Machine-learning estimates for materials that may not exist (not calculations)

formula, symmetry, theory, electron band mass [m₀]
Cs3PbMg2F9, P-3m1, ML-r2SCAN, 1.51
Li4Mn3F10, I4/mmm, ML-r²SCAN+U, 0.62
Mg2MnSnF12, P1, ML-r²SCAN+U, 12.0
ZrN2O5, P-1, "ML-HSE06 with spin-orbit coupling where it matters, over all directions", 3.0
K12Ag6Bi5AuF36, C2/m, "ML-r²SCAN, over all directions", 10.8
Fr2RbScCl6, Fm-3m, ML-r²SCAN+rVV10, 5.6
Na2InO2F, Pmmn, ML-r2SCAN, 0.37
Bi7Sb3O18, Cm, ML-r2SCAN, 0.76
strontium magnesium fluoride, Cmcm, ML-r2SCAN, 0.55
Rb12Na3TaNb2Te15, Cc, ML-r2SCAN, 3.7
Li2PbTeO6, Pnn2, ML-r2SCAN, 0.47
Ge3H10NO3P, P21, ML-r²SCAN+rVV10, 1.23